orthorhombic Ca2Cs4KMg2S9 [#35] by ML-r2SCAN (remark: without LO-TO splitting) → highest-frequency Γ mode without LO–TO splitting 480 cm-1
triclinic MnNbO4 [#2], absolute temperature 300 K by ML-r2SCAN+U → lattice thermal conductivity κ_pure of isotopically pure material 7.7 W m-1 K-1
glassy In2O3–Ga2O3–SnO2 (65.4 mol% In2O3, 21.5 mol% Ga2O3, 13.1 mol% SnO2) by ML-r2SCAN+rVV10 (remark: a learned potential made the glass) → per-atom formation energy -1.83 eV/atom
stack of two TaIrTe4 monolayers by ML-r2SCAN+rVV10 (remark: this method failed a lab check) → separation energy per unit area 0.353 J/m²
cubic CoInIrZr [#216] by ML-r2SCAN → predicted E_gap 0.00 eV
trigonal F6NiSnZn [#163] by ML-r2SCAN+U (remark: without LO-TO splitting) → highest-frequency Γ mode without LO–TO splitting 453 cm-1
P42/nmc HgI2(001) on R-3m Ba3P2O8(0001) by ML-r2SCAN+rVV10 with HSE06 band edges → valence band offset of HgI2 with respect to Ba3P2O8 -0.56 eV
Ti impurity in Cu at T = 500 K by ML-r2SCAN → free energy change per solute atom on segregation from the bulk to grain boundaries -0.45 eV
AgTaTeO6 [R3] by ML-r2SCAN → high-frequency relative permittivity 4.62
hexagonal Mg2Te8Ti3 [#186], Mg_Ti + Ti_Mg antisite pair, charge: 0 by ML-r2SCAN → close anti-site pair energy 0.11 eV
trigonal La2(SO4)2·H2O [#144] by ML-r2SCAN → high-frequency dielectric constant ε_∞ (r2SCAN) 2.98
Td-WTe2/1L MoTe2 junction by ML-r2SCAN+rVV10 → unrelaxed work of separation W_sep 0.29 J/m²